Surrogate-model predictions

Crystal & Theory & Remark & Interfacial work of separation [J m-2] \\
\hline
Fm$\bar{3}$m Co$_{2}$MnAl(100) on top of Im$\bar{3}$m Li(100) & estimated r2SCAN+rVV10 & - & 2.3 \\
Pm$\bar{3}$m Cu$_{3}$Au(100) on top of Fd$\bar{3}$m C(110) & estimated r2SCAN+rVV10 & this method failed a lab check: work of separation & 3.4 \\